crystal  functional  remark  result
amorphous Si55Mg34Y11 oxide  ML-HSE06  a learned potential made the glass  estimated gap with tail states 5.58 eV
melt-quenched amorphous As33Se67  ML-HSE06  a learned potential made the glass  estimated Eg (without band tails) 2.18 eV
amorphous As74Al17Ti9 oxide  ML-HSE06  a learned potential made the glass  estimated gap with tail states 4.48 eV
melt-quenched amorphous Si0.53Ti0.47OxNy (N/(N+O) = 0.4)  ML-r²SCAN  a learned potential made the glass  estimated gap with tail states 1.91 eV
melt-quenched amorphous Ga25Ge18Se57  ML-HSE06  a learned potential made the glass  estimated Eg (without band tails) 2.35 eV
melt-quenched amorphous La2O3/SrO-doped SiO2 (13 mol% La2O3 and 11.3 mol% SrO)  ML-r²SCAN  a learned potential made the glass  estimated gap with tail states 4.50 eV
melt-quenched amorphous As11Sb42Se27Si20  ML-HSE06  a learned potential made the glass  estimated Eg (without band tails) 1.53 eV
melt-quenched amorphous Si0.79Al0.21OxNy (N/(N+O) = 0.37)  ML-HSE06  a learned potential made the glass  estimated gap with tail states 4.69 eV
melt-quenched amorphous As10Ge19S71  ML-HSE06  a learned potential made the glass  estimated Eg (without band tails) 3.11 eV
amorphous S74Al18Sc8 oxynitride with 34% N  ML-HSE06  a learned potential made the glass  estimated gap with tail states 4.01 eV
melt-quenched amorphous Mg0.74Si0.26OxNy (N/(N+O) = 0.22)  ML-r²SCAN  a learned potential made the glass  estimated gap with tail states 2.90 eV
melt-quenched amorphous Ga11S80Si9  ML-r²SCAN+D3  a learned potential made the glass  estimated Eg (without band tails) 2.00 eV
melt-quenched amorphous Al2O3-SiO2-Sc2O3 (29.2 mol% Al2O3 and 16.8 mol% Sc2O3, balance SiO2)  ML-HSE06  a learned potential made the glass  estimated gap with tail states 5.56 eV
melt-quenched amorphous Ge8Sb17Se75  ML-r²SCAN+D3  a learned potential made the glass  estimated Eg (without band tails) 1.31 eV
amorphous Ge10Se78Te12  ML-HSE06  a learned potential made the glass  estimated Eg (without band tails) 1.98 eV
melt-quenched amorphous Sc0.93Mg0.07O1.465  ML-r²SCAN  a learned potential made the glass  estimated gap with tail states 3.93 eV
amorphous Si60Al22Y18 oxynitride with 18% N  ML-HSE06  a learned potential made the glass  estimated gap with tail states 4.80 eV
melt-quenched amorphous SiO2-Ta2O5-Al2O3 (21.2 mol% Ta2O5 and 15.8 mol% Al2O3, balance SiO2)  ML-r²SCAN  a learned potential made the glass  estimated gap with tail states 3.77 eV
melt-quenched amorphous Ge15S24Te61  ML-HSE06  a learned potential made the glass  estimated Eg (without band tails) 1.51 eV
melt-quenched amorphous Si0.71La0.16Al0.13OxNy (N/(N+O) = 0.39)  ML-HSE06  a learned potential made the glass  estimated gap with tail states 4.36 eV
amorphous Sc46Si41Al13 oxide  ML-HSE06  a learned potential made the glass  estimated gap with tail states 5.51 eV
melt-quenched amorphous Ge7Mg8S31Se54  ML-r²SCAN+D3  a learned potential made the glass  estimated Eg (without band tails) 1.77 eV
melt-quenched amorphous As16S66Si18  ML-r²SCAN+D3  a learned potential made the glass  estimated Eg (without band tails) 2.59 eV
melt-quenched amorphous Si0.45Al0.33Sr0.2Ta0.02OxNy (N/(N+O) = 0.36)  ML-r²SCAN  a learned potential made the glass  estimated gap with tail states 3.24 eV